Machine-learning estimates, not calculations

Compound, Theory, Remark, Interfacial work of separation [J m-2]
antifluorite diiridium phosphide (111)/fcc silver(110), ML-estimated r²SCAN+rVV10, -, 2.33
P63/mmc NiAs(10-10) on Fd-3m C(110), ML-estimated r²SCAN+rVV10, this method failed a lab check: work of separation, 2.37
Pbcn W2C(101) on F-43m NiMnSb(111), ML-estimated r²SCAN+rVV10, -, 4.07
cubic neodymium hexaboride (111)/CsCl-type HoHg(111), ML-estimated r²SCAN+rVV10, -, 2.03